Formula, Space group, Case, Theory, Remark, Result
film of La5Si3 on CdZnTe2(110), -, -, ML-DFT-r2SCAN, -, interfacial energy σ -1.31 J/m2
58.2SiO2–27B2O3–14.9P2O5 glass (mol%), -, -, ML-r2SCAN+rVV10, a learned potential made the glass, formation energy E_f -2.64 eV per atom
PbSnO3/Sr0.5Pb0.5Hf0.75Ti0.25O3 heterostructure on a (001) Sr0.5Pb0.5TiO3 substrate, -, -, an ML model of a dielectric-dependent hybrid + SOC, this method failed a lab check, VBM of PbSnO3 relative to Sr0.5Pb0.5Hf0.75Ti0.25O3 -0.37 eV
KCON5, No. 14, at a temperature of 300 K, ML-DFT-r2SCAN, -, monoisotopic lattice thermal conductivity 1.14 W/m·K
RbBr(110) (Fm-3m)/Ca2Ta2O7(100) (Fd-3m) junction, -, -, ML-r2SCAN+rVV10, this method failed a lab check, W_sep 0.62 J/m2
C15H17CuN5O, No. 4, -, ML-DFT-r2SCAN, -, formation energy from the elements -0.05 eV per atom
Y2Ge2O7, P21/c, -, ML-DFT-HSE06, -, total (electronic + ionic) dielectric constant 10.0
CaAuGaO4, No. 52, (010) surface, ML-DFT-r2SCAN, -, surface energy σ 0.88 J/m2
WNi3Zn2, P4/mmm, -, ML-DFT-r2SCAN, -, electrical resistivity at 300 K 10.1 micro-ohm cm
Lu2Si2O7, No. 14, -, ML-DFT-r2SCAN, -, ε∞ 3.13
amorphous S89Sc11 oxynitride with 27% N, -, -, ML-DFT-r2SCAN, a learned potential made the glass, energy of formation -1.77 eV per atom
La, No. 194, single magnesium impurity atom, ML-DFT-r2SCAN, -, heat of solution with respect to the pure elemental solute -0.10 eV